{"compound": "Ba4TiP4", "space_group": "P4_2/nmc", "method": "ML-r²SCAN+rVV10", "effective mass of electrons [mₑ]": 0.78}
{"compound": "CrGeMoRh6W3O24", "space_group": "R3m", "method": "ML-r²SCAN+U", "effective mass of electrons [mₑ]": 3.7}
{"compound": "CsLiCdTe2", "space_group": "I-4m2", "method": "ML-r²SCAN+rVV10", "effective mass of electrons [mₑ]": 0.217}
{"compound": "BaCa7Ti8O24", "space_group": "I-42m", "method": "ML-r²SCAN", "effective mass of electrons [mₑ]": 0.86}
{"compound": "CsLiGe2", "space_group": "Fd-3m", "method": "ML-r²SCAN", "effective mass of electrons [mₑ]": 0.45}
{"compound": "Ra2HgB6O12", "space_group": "R-3", "method": "ML-r²SCAN", "effective mass of electrons [mₑ]": 0.77}
{"compound": "Cd2PdTeO6", "space_group": "C2/m", "method": "ML-r²SCAN", "effective mass of electrons [mₑ]": 1.59}
{"compound": "C10H12BaN10O12", "space_group": "P-1", "method": "ML-r²SCAN+rVV10", "effective mass of electrons [mₑ]": 11.2}